Surrogate-model predictions

surrogate HSE predicts that substitutional vanadium on the Si site paired with substitutional vanadium on the Si site in 4H-carborundum has a pair binding energy (n-type limit, EF = Ec, positive means attraction) of -0.22 eV. surrogate HSE gives a N interstitial defect paired with substitutional P on the O site in low quartz (silicon(IV) oxide) a pair binding energy (n-type limit, EF = Ec, positive means attraction) of -0.4 eV. surrogate HSE gives substitutional Na on the Hf site paired with substitutional Mo on the Hf site in monoclinic hafnium(IV) oxide (space group P21/c, monoclinic) a pair binding energy (Fermi level at the host's own trapped hole's level, positive means attraction) of -0.36 eV. ML-HSE predicts that a H interstitial defect paired with a Hf-on-Zr antisite defect in hafnium zirconate (space group Pc, monoclinic) (an ordered alloy) has a pair binding energy ((Hf_Zr–H_i)′′ formed from Hf_Zr′ + H_i′, positive means attraction) of 0.29 eV. estimated HSE predicts that an Al vacancy defect paired with substitutional W on the Al site in theta-aluminum(III) oxide has a pair binding energy ((W_Al–v_Al)′ formed from W_Al•• + v_Al′′′, positive means attraction) of 3.21 eV. ML-predicted HSE gives Zr on Ga's site next to interstitial Li in beta-Ga2O3 (space group C2/m) a pair binding energy (EF = Ev + Eg/2, positive means attraction) of -0.39 eV. surrogate HSE gives a Na interstitial defect paired with a Li interstitial defect in α-gallium mononitride a pair binding energy (EF = Ev + Eg/2, positive means attraction) of -0.29 eV.